Ni2In on 6H-SiC(0001)
functional: ML-r²SCAN
interface energy: 0.71 J/m²

elemental rhodium (Fm-3m), dilute-limit In incorporation
functional: ML-r²SCAN
heat of solution from its element: -0.41 eV

Cs2SBr6 (Fm-3m), (331) facet, from the bulk band edges
functional: ML-r2SCAN+rVV10
ionization potential: 6.37 eV

Ga0.03Te0.23Se0.74 glass
functional: ML-r2SCAN+rVV10
remark: a learned potential made the glass
formation energy: 0.07 eV/atom

SiCaYOxNy glass (Si:Ca:Y = 72:17:11, O:N = 52:48)
functional: ML-r²SCAN
remark: a learned potential made the glass
static dielectric constant: 9.6

BaRaCaMgSi2O8 (P3m1), (11-20) facet, from the bulk band edges
functional: ML-HSE
ionization potential: 7.02 eV

Al0.76Si0.24O1.62 glass
functional: ML-r2SCAN with HSE06's shift
remark: a learned potential made the glass; this method failed a lab check
estimated Tauc gap: 5.86 eV

Ti0.64Si0.25Y0.11O1.945 glass
functional: ML-r²SCAN
remark: a learned potential made the glass
static dielectric constant: 17.8

Hf2GaSi (P2_1/m)
functional: ML-r²SCAN
resistivity at 300 K: 19.6 μΩ cm

Ca5Si3 contact on Ge(110)
functional: ML-r2SCAN with HSE06 band edges
remark: this method failed a lab check
electron barrier: 0.63 eV

Al0.44Si0.26Mg0.19La0.11O1.535 glass
functional: ML-r²SCAN
remark: a learned potential made the glass
estimated gap with tail states: 4.20 eV

Ga0.5In0.5P–Al0.75Ga0.25As0.5625Sb0.4375 heterointerface (substrate: AlAs0.3125P0.6875(110))
functional: ML-HSE06+SOC
remark: this method failed a lab check
hole barrier from the first layer into the second: -0.78 eV